Sn2MgAl [P4/mmm], (110) surface by ML-r²SCAN -> work function 3.99 eV
Zr5GeSb2 [I4/mcm], (001) surface by ML-r2SCAN+rVV10 -> work function 3.77 eV